Rough figures, taken from calculations and perturbed at random.

Checked the approximate DFT-r2SCAN top of the highest hop in which the guest moves for oxygen-vacancy-assisted migration of oxygen-site chlorine in monoclinic zirconium(IV) oxide (P2₁/c, no. 14, charge state +3) and got about 1.6 eV.
The top of the highest hop in which the guest moves obtained with approximate DFT-r2SCAN for niobium-vacancy-assisted migration of niobium-site gold in columbium is about 1.38 eV.
For the migration barrier (along [0 0 1]) of zinc diffusing interstitially in rutile tin(IV) oxide (P4₂/mnm, no. 136, charge state +2) (remark: The lowest form's or the saddle's largest moves, in the smaller cell and then in HSE06, add up to over 0.8 Å, so HSE06's value is less sure), approximate DFT-HSE06 yields about 0.9 eV.
System: Ru migration by the vacancy mechanism in Au (Fm-3m, fcc, on Au's site, paired with a vacancy of Au); functional: approximate DFT-r2SCAN; activation energy of diffusion: 1.50 eV.
With the approximate DFT-r2SCAN functional, the metastable transition level above valence band (+1/0) for the (Liᵢ + Si(Hf)) complex in monoclinic hafnium(IV) oxide works out to about 3.8 eV.
